HfZrPtCu (Amm2)
functional: ML-r2SCAN meta-GGA
DOS at EF with SOC: 0.70 per eV per atom

Zr4SnS8 (R-3m)
functional: ML-r2SCAN meta-GGA
DOS at EF with SOC: 0.375 per eV per atom

HfFe2Sn10Pt4 (P31m)
functional: ML-r2SCAN meta-GGA
DOS at EF with SOC: 0.386 per eV per atom

Mn21FeCo7Ru3 (P-4m2)
functional: ML-r2SCAN meta-GGA
DOS at EF with SOC: 0.589 per eV per atom

Mg4Zr2SiMo9P2 (P1)
functional: ML-r2SCAN meta-GGA
DOS at EF with SOC: 0.469 per eV per atom

SiRuIrGa (R3m)
functional: ML-r2SCAN meta-GGA
DOS at EF with SOC: 0.178 per eV per atom

Hf3Ta2Ge3 (Cmcm)
functional: ML-r2SCAN meta-GGA
DOS at EF with SOC: 0.437 per eV per atom

SrCu2F7 (R-3m)
functional: ML-r²SCAN+U
DOS at EF with SOC: 0.155 per eV per atom